Machine-learning estimates, not calculations

Q: What does ML-predicted HSE06 give for the O_C-Cu_i complex in 4H-SiC?
A: The binding energy of the neutral pair is 1.71 eV.